Surrogate-model predictions

Task: estimate the ML-predicted HSE06 result for an interstitial K atom next to the V_Al defect in wurtzite AlN in P63mc.
Answer: binding energy for E_F pinned at the conduction band's bottom 3.45 eV

Task: estimate the ML-predicted HSE06 result for Ca on In's site next to Si on In's site in CuAu-I ordered InGaAs2 in P-4m2 (an ordered alloy).
Answer: binding energy (positive if they attract) (between neutral defects) 0.99 eV

Task: estimate the ML-estimated HSE06 result for Mg on In's site next to Nb on Zn's site in crystalline InGaZnO4, with Ga and Zn ordered in rows.
Answer: binding energy of the complex formed via Mg_In(-1) + Nb_Zn(+1) → Mg_In–Nb_Zn(0) 0.36 eV

Task: estimate the estimated HSE06 result for a complex of Mn replacing a W atom and an extra, interstitial O atom in bulk 2H-WS2.
Answer: binding energy of the +1 complex 0.39 eV

Q: What does ML-HSE06 give for Ta at a site normally held by Ga immediately neighbouring Mn occupying one Ga site in ZB GaAs?
A: The pair binding energy for a Fermi level at the valence band's top is 0.22 eV.

Task: estimate the ML-HSE06 result for the C_La-Zn_La complex in hexagonal La2O3.
Answer: binding energy (positive if they attract) (C_La(-1) + Zn_La(-1) → C_La–Zn_La(-2)) 0.65 eV

Q: What does ML-HSE06 give for the C_Zn substitutional defect next to one Ti atom in place of a host Zn atom in zinc-blende ZnTe?
A: The binding energy of the complex formed via C_Zn(+2) + Ti_Zn(+1) → C_Zn–Ti_Zn(+3) is -0.25 eV.

Task: estimate the ML-HSE06 result for a complex of substitutional S on the O site and an extra Na atom between lattice sites at nearest-neighbour separation in polar orthorhombic HfO2.
Answer: pair binding energy at total charge +3 -0.14 eV